Estimated by a model fitted to DFT

[surrogate HSE06] diamond cubic Si (space group Fd-3m), interstitial Fe next to interstitial Si (remark: shallow levels aren't counted): transition level above valence band (+1/0) = 0.44 eV
[estimated HSE06] monoclinic zirconium(IV) oxide, phosphorus–scandium defect pair (P_O–Sc_Zr): binding energy (positive if they attract) (P_O(+2) + Sc_Zr(-1) → P_O–Sc_Zr(+1)) = 0.86 eV
[ML-estimated HSE06] gallium monoarsenide, chlorine–copper defect pair (Cl_As–Cuᵢ): binding energy (positive if they attract) (between neutral defects) = 0.71 eV
[surrogate HSE06] cuprite (red copper oxide), arsenic–magnesium defect pair (As_O–Mg_Cu): binding energy (positive if they attract) (between neutral defects) = 1.82 eV
[ML-predicted HSE06] ordered Hf₀.₅Zr₀.₅O₂ (space group Pc, #7), copper–tungsten defect pair (Cu_Hf–W_Hf), ordered alloy phase (remark: shallow levels aren't counted): transition level above valence band (-1/-2) = 3.68 eV
[ML-predicted HSE06] gallium(III) antimonide, gallium–manganese defect pair (Ga_Sb–Mn_Ga): binding energy (positive if they attract) (between neutral defects) = 0.61 eV
[surrogate HSE06] MgO (space group Fm-3m), vacancy of Mg next to a vacancy of Mg (remark: shallow levels aren't counted): transition level below conduction band (0/-1) = 5.53 eV
[ML-r2SCAN] zinc telluride, vacancy-assisted diffusion of substitutional oxygen on tellurium sites, 2- charge state: migration barrier = 2.15 eV
[ML-estimated HSE06] monoclinic hafnium(IV) oxide (space group P2₁/c, #14), vacancy–manganese defect pair (V_Hf–Mnᵢ) (remark: shallow levels aren't counted): transition level above valence band (-2/-3) = 4 eV
[estimated HSE06] C (space group Fd-3m), N on C's site next to Si on C's site: binding energy (positive if they attract) (Fermi level at the valence band's top) = 1.14 eV
[estimated HSE06] 4H-SiC (space group P63mc), Te on Si's site next to interstitial Ni: binding energy (positive if they attract) (Te_Si(+2) + Ni_i(0) → Te_Si–Ni_i(+2)) = 0.18 eV
[surrogate HSE06] zinc-blende CdTe (space group F-43m), interstitial Fe next to interstitial vanadium (V, which isn't a vacancy) (remark: shallow levels aren't counted): transition level above valence band (+2/+1) = 0.63 eV